Approximate values from a learned model for known or invented materials.

Task: estimate the ML-DFT (r2SCAN) result for amorphous Y64Si36 oxynitride with 19% N (remark: a learned potential made the glass).
Answer: formation energy E_f -3.10 eV per atom

Q: What does ML-HSE06 + SOC give for the In0.8125Al0.1875P–GaP heterointerface, (001) orientation, at the in-plane lattice constant of GaAs (remark: this method failed a lab check)?
A: The barrier height for electrons going from In0.8125Al0.1875P to GaP is -0.09 eV.

Q: What does ML-r²SCAN+rVV10 with HSE06 band edges give for cubic YPd3(100)/tetragonal BaWO4(001) (remark: this method failed a lab check)?
A: The n-type Schottky barrier is 1.41 eV.

Q: What does ML-DFT (r2SCAN) give for the Mo3Ga/BeTe(110) contact?
A: The interfacial energy is 1.69 J m⁻².

Q: What does ML-HSE06 + SOC give for GaP0.875Sb0.125/AlAs0.375P0.625 on GaAs(110) (remark: this method failed a lab check)?
A: The barrier height for holes going from GaP0.875Sb0.125 to AlAs0.375P0.625 is 0.70 eV.

Q: What does an ML model of the study of adsorption in HSE06+D4 (starting from r²SCAN's structures) give for the orthorhombic BaMg2Pt(010) surface (Cmcm, orthorhombic)?
A: The H adsorption energy (HSE06+D4) is -0.51 eV.

Task: estimate the ML-DFT (r2SCAN) result for glassy In23Hf11.7Ga3O62.3 (remark: a learned potential made the glass).
Answer: low-frequency dielectric constant 16.9

Task: estimate the ML-DFT (r2SCAN) result for Br2Ag4AuGa3 (Cm).
Answer: estimated energy band gap 0.00 eV